Surrogate-model predictions

compound & space group & system & theory & remark & result \\
\hline
monoclinic HfO2 & P21/c & Lu on Hf's site next to Sn on Hf's site & surrogate HSE06 & shallow levels aren't counted & E(+1/0) − E_VBM 0.24 eV \\
CaF2 & Fm-3m & Cl on F's site next to interstitial vanadium (V, which isn't a vacancy) & estimated DFT-HSE06 & shallow levels aren't counted & (0/-1) level relative to the valence band maximum 8.55 eV \\
3C-SiC & F-43m & Cl on C's site next to interstitial vanadium (V, which isn't a vacancy) & ML-predicted HSE06 hybrid DFT & shallow levels aren't counted & (1+/0) donor level above the valence band 2.02 eV \\
cubic BN & - & extra Li atom between lattice sites and interstitial Ni side by side & ML-HSE06 & shallow levels aren't counted & transition level above valence band (+3/+2) 0.11 eV \\
wurtzite GaN & - & nearest-neighbor pair of a N_i interstitial and F in place of one N atom & ML-estimated HSE06 & shallow levels aren't counted & transition level above valence band (+2/+1) 0.32 eV \\
cubic Y2O3 & - & C atom occupying an Y site next to a Sn atom occupying an Y site & estimated HSE06 & shallow levels aren't counted & +3/+2 ionization level above the VBM 0.47 eV \\
beta-Si3N4 & P63/m & nearest-neighbour pair of one Cr atom in an interstitial position and As at a site normally held by N & ML-HSE06 & shallow levels aren't counted & transition level for +1/0 relative to the VBM 3.43 eV \\
rutile SnO2 & P42/mnm & complex of a La atom occupying a Sn site and Zn replacing a Sn atom & ML-predicted HSE06 & shallow levels aren't counted & ε(0/-1) above the valence band maximum 1.1 eV \\